Output of a DFT surrogate (not simulated directly).

| compound | space group | method | shear modulus [GPa] |
|---|---|---|---|
| La2NbO4 (lanthanum niobium oxide) | P2/m | ML-r2SCAN meta-GGA | 59 |
| Y3Cu2Zn | P-3m1 | ML-r2SCAN meta-GGA | 36 |
| PdCuAsSe2 | Cmc21 | ML-r2SCAN meta-GGA | 31 |
| Sr16PtSn7O32 | P2/m | ML-r2SCAN meta-GGA | 64 |
| NaCo2S4 (sodium cobalt sulfide) | P2/m | ML-r2SCAN meta-GGA | 29 |
| intermetallic Ti5TaNb2 | Cm | ML-r2SCAN meta-GGA | 36 |
| CoCl2·4H2O | P21/c | ML-r2SCAN+U | 12 |
| Ru6Sn5VNb3Sc4 | P-62m | ML-r2SCAN meta-GGA | 77 |
| MnSnO4 (manganese tin oxide) | F-43m | ML-r2SCAN meta-GGA | 24 |
| Os12SnGa32InSc12 | Fm-3m | ML-r2SCAN meta-GGA | 61 |
| Ti3Pt | Pm-3n | ML-r2SCAN meta-GGA | 63 |
| Ca16Ge9Ta7O41N7 | P1 | ML-r2SCAN meta-GGA | 86 |
| Ba3CrN3 | P63/m | ML-r2SCAN meta-GGA | 21 |
| ScNb3C3 (scandium niobium carbide) | I4132 | ML-r2SCAN+rVV10 | 140 |
| Ag4Mg2F9 (silver magnesium fluoride) | C2/c | ML-r2SCAN meta-GGA | 18 |
| Sc3CoOs2Si3 (scandium cobalt osmium silicide) | P-62m | ML-r2SCAN meta-GGA | 93 |